Estimates from a network trained on simulations for materials that may not exist (not simulated directly)

* Li2Pt(SH)6 (space group P-3): ML-r2SCAN + spin-orbit coupling valence-band spin-splitting energy 0.0 meV